Machine-learning estimates, not calculations

formula  symmetry  system  functional  remark  result
monoclinic gallium(III) oxide  -  Re_Ga–Si_Ga pair  ML-DFT-HSE06  shallow levels aren't counted  (2+/3+) level relative to the valence band maximum 2.23 eV
cubic carbon  Fd-3m  Au_C–O_C pair  estimated DFT-HSE06  shallow levels aren't counted  (0/+) level relative to the valence band maximum 1.28 eV
bixbyite In2O3  Ia-3  C on O's site next to Sb on In's site  ML-predicted DFT-HSE06  shallow levels aren't counted  (2+/4+) level relative to the valence band maximum 1.93 eV
gallium nitride  -  Vac_Ga–Vac_Ga pair  surrogate DFT-HSE06  shallow levels aren't counted  (3-/2-) level relative to the valence band maximum 2.5 eV
tungstenite (tungsten disulfide)  P6₃/mmc  In_W–N_S pair  surrogate DFT-HSE06  shallow levels aren't counted  (2-/-) level relative to the valence band maximum 0.65 eV
monoclinic zirconium dioxide  -  La_Zr–P_Zr pair  ML-DFT-HSE06  shallow levels aren't counted  (0/+) level relative to the valence band maximum 0.85 eV
α-aluminum oxide  -  F_O–Te_O pair  ML-DFT-HSE06  shallow levels aren't counted  (3-/-) level relative to the valence band maximum 8.11 eV
cubic yttria  -  W_Y–Kᵢ pair  ML-DFT-HSE06  shallow levels aren't counted  (0/+) level relative to the valence band maximum 4.74 eV
β-silicon nitride  P6₃/m  O_N–Zr_Si pair  estimated DFT-HSE06  shallow levels aren't counted  (-/+) level relative to the valence band maximum 3.73 eV
rhombohedral LAO  R-3c  Vac_O–Niᵢ pair  ML-DFT-HSE06  shallow levels aren't counted  (+/2+) level relative to the valence band maximum 3.41 eV
rutile tin dioxide  -  C_Sn–S_O pair  surrogate DFT-HSE06  shallow levels aren't counted  (4+/6+) level relative to the valence band maximum 0.55 eV
zinc oxide  -  C_O–Cu_Zn pair  surrogate DFT-HSE06  shallow levels aren't counted  (+/2+) level relative to the valence band maximum 0.92 eV
alpha-quartz silica  -  Ca_Si–Hf_Si pair  ML-estimated DFT-HSE06  shallow levels aren't counted  (+/2+) level relative to the valence band maximum 0.13 eV
cubic BAs  F-43m  Ca on B's site next to a vacancy of As  ML-estimated DFT-HSE06  shallow levels aren't counted  (-/0) level relative to the valence band maximum 1.18 eV
magnesium oxide  -  Re_Mg–Ti_Mg pair  ML-predicted DFT-HSE06  shallow levels aren't counted  (3+/4+) level relative to the valence band maximum 2.04 eV
monoclinic HZO  Pc  C_O–P_Hf pair, an ordered alloy  surrogate DFT-HSE06  shallow levels aren't counted  (-/3+) level relative to the valence band maximum 3.14 eV
gallium antimonide  -  Al_Ga–Ga_Sb pair  ML-DFT-HSE06  shallow levels aren't counted  (2-/-) level relative to the valence band maximum 0.31 eV
zinc-blende SiGe  -  Ga substituting for Si paired with vanadium substituting for Si, an ordered alloy  ML-DFT-HSE06  shallow levels aren't counted  (2-/-) level relative to the valence band maximum 0.96 eV
orthorhombic hafnia  Pca2₁  Mo_Hf–Kᵢ pair  estimated DFT-HSE06  shallow levels aren't counted  (2-/0) level relative to the valence band maximum 4.88 eV
zircon-type hafnium silicate  -  Mn_Hf–Ta_Si pair  ML-estimated DFT-HSE06  shallow levels aren't counted  (2-/-) level relative to the valence band maximum 6.06 eV
hexagonal lanthana  P-3m1  Zr_La–Niᵢ pair  ML-predicted DFT-HSE06  shallow levels aren't counted  (3-/2-) level relative to the valence band maximum 5.17 eV
diamond cubic Si  Fd-3m  Pd on Si's site next to interstitial F  ML-estimated DFT-HSE06  shallow levels aren't counted  (0/+) level relative to the valence band maximum 0.62 eV
aluminum nitride  -  Si_Al–Oᵢ pair  estimated DFT-HSE06  shallow levels aren't counted  (-/+) level relative to the valence band maximum 2.64 eV
argutite (germania)  -  Se_O–Cuᵢ pair  ML-estimated DFT-HSE06  shallow levels aren't counted  (3+/5+) level relative to the valence band maximum 0.07 eV